Properties predicted by machine learning for known or invented materials (not first-principles results).

Q: What does an ML model of a learned potential give for amorphous Ge₂₈Ga₁₃S₅₉?
A: The density is 3.24 g/cm³.

Task: estimate the ML model of an optimally tuned hybrid with spin-orbit coupling result for HfO(CO₃) (space group P2₁/c).
Answer: estimated band gap 7.37 eV

Q: What does ML-r2SCAN+D3 give for amorphous Ge₄₀As₁₇Se₄₃ (remark: a learned potential made the glass)?
A: The formation energy is -0.07 eV/atom.

Q: What does ML-r2SCAN+rVV10 give for Ba₂HgGe₂OSe₆ (space group P4̄2₁m)?
A: The shear modulus is 17.4 GPa.

Q: What does ML-HSE06 give for C₂H₈FN₄O₄P (space group Cc)?
A: The estimated band gap is 6.55 eV.

Q: What does an ML model of a learned potential give for amorphous Ge44Si11Se20Sb25?
A: The density is 4.89 g/cm³.

Task: estimate the ML-r2SCAN result for Ag2MgSiSeS3 (space group Cm).
Answer: estimated band gap 1.73 eV

Q: What does ML-r2SCAN+rVV10 with HSE06 band edges give for a Li_Zn center in AgZnInTe₃ (space group Cm) (in the growth that favours it most) (remark: further charges may be stable)?
A: The formation energy with Fermi level in mid gap is -0.01 eV.

Task: estimate the ML-r2SCAN result for Ca as a dilute alloying solute in copper (space group Fm3̄m).
Answer: heat of solution from its element 1.51 eV

Task: estimate the ML-r2SCAN result for La₂HfNiGe₄ (space group Amm2).
Answer: energy of formation -0.79 eV per atom

Task: estimate the ML model of a learned potential result for amorphous 69MgO–10.1Al₂O₃–8.9Ta₂O₅–11.9SiO₂ (mol%).
Answer: density 4.10 g/cm³

Task: estimate the ML-r2SCAN result for VRu₂Ni₈Ir (space group P4/mmm).
Answer: bulk modulus 247 GPa